A fitted model's guesses for possibly hypothetical materials (not calculations)

Task: estimate the ML-DFT (r2SCAN) result for amorphous SiO2/HfO2 with an oxide layer of 50% La and 50% Pb (remark: a learned potential made the glass; this method failed a lab check; the HfO2 is largely crystalline).
Answer: ΔVt -0.80 V

Q: What does ML-r²SCAN+rVV10 give for Cs2TaNiSe4 [C2/c]?
A: The static dielectric constant ε0 is 8.

Q: What does ML-r²SCAN+rVV10 with HSE06 band edges give for the VS2/single-layer PtTe2 contact (remark: this method failed a lab check)?
A: The n-type Schottky barrier height is 0.9 eV.

Q: What does ML-DFT (r2SCAN) give for the Ag–Bi exchange defect in AgBi2 [I4/mcm] (charge: 0)?
A: The antisite pair formation energy (nearby sites) is 0.9 eV.

Task: estimate the ML-DFT (r2SCAN) result for Ba2Cd3F10(40-3) surface [C2/m].
Answer: IP 7.7 eV

Task: estimate the ML-r²SCAN+rVV10 with HSE06 band edges result for MoP(0001) [P-6m2] on a TmOI(001) [P4/nmm] substrate (remark: this method failed a lab check; 4f levels left out).
Answer: n-type Schottky barrier height 0.7 eV

Task: estimate the ML-HSEsol result for Ca8TiSn7As16 [I-4].
Answer: estimated energy gap 1.4 eV

Q: What does ML-r²SCAN with HSE06 band edges give for Nb4N5 deposited on GaN(000-1) (remark: this method failed a lab check)?
A: The n-type Schottky barrier height is 1.0 eV.

Q: What does ML-r²SCAN with HSE06 band edges give for a Se antisite on the Cs site (Se_Cs) in CsTlSe2 [I4/mcm] (remark: further charges may be stable)?
A: The (0/−) defect level above the top of the valence band is 1.0 eV.

Task: estimate the ML-r²SCAN and r²SCAN+rVV10 result for HAsO3 [P63].
Answer: optical permittivity ε_opt 3.1

Q: What does ML-r²SCAN+rVV10 give for ordered Cs0.5Rb0.5YSe2 [P-6m2]?
A: The effective mass of a hole (m*h) is 0.9 mₑ.

Q: What does ML-r²SCAN with HSE06 band edges give for an O dopant on a N site (O_N) in C3H7NS [P212121] (defect formation energy minimized over growth conditions) (remark: further charges may be stable)?
A: The E_form (EF at midgap) is 1.7 eV.

Q: What does ML-DFT (r2SCAN) give for Y4Ni3Zn(011) surface [Pm]?
A: The electron work function is 2.9 eV.

Q: What does ML-DFT (r2SCAN) give for the (110) surface of Sc2ZrRu [Immm]?
A: The surface energy γ is 1.5 J/m².

Q: What does ML-r²SCAN+rVV10 with HSE06 band edges give for a Ta dopant on a Mo site (Ta_Mo) in MoS2 [R3m] (remark: further charges may be stable)?
A: The (0/−) defect level above the top of the valence band is 0.1 eV.

Task: estimate the ML-HSE06 + spin-orbit coupling result for the CdSeTe (Te fraction 0.1875)/GaSb heterojunction on a (001) CdSe substrate (remark: this method failed a lab check).
Answer: conduction band offset ΔEc (positive if lower in CdSe0.8125Te0.1875) 0.6 eV

Task: estimate the ML-r²SCAN+rVV10 with HSE06 band edges result for the Sb2Te3(0001) [R-3m]/Bi2O3(010) [P21/c] heterojunction.
Answer: valence band offset ΔEv (positive if lower in Bi2O3) 1.1 eV

Q: What does ML-DFT (r2SCAN) give for amorphous Zn37Sn33Al21Ga9 oxide (remark: a learned potential made the glass)?
A: The static relative permittivity εr is 13.

Task: estimate the ML-DFT (r2SCAN) result for Sr3Nb16Al16Bi [Cm].
Answer: ΔEf -0.3 eV per atom

Task: estimate the ML-DFT (r2SCAN) result for the (10-1) surface of Cd5Hf7Zr2C14 [C2/m].
Answer: electron work function 3.9 eV

Task: estimate the ML-r²SCAN+rVV10 result for LiAl5Sb5I [R3m].
Answer: average electron effective mass 0.4 mₑ

Task: estimate the ML-DFT (r2SCAN) result for a neutral missing Rb atom (V_Rb) in Rb2SrP2O6 [C2/m] (Rb-rich).
Answer: energy of formation 4.8 eV

Q: What does ML-DFT (r2SCAN) give for Ti6HgB8N [R3m]?
A: The electrical resistivity at 300 K is 17 μΩ·cm.

Q: What does ML-r²SCAN+rVV10 give for Ba2CaN2(100) surface [P21/c] (from the bulk band edges)?
A: The IP is 1.9 eV.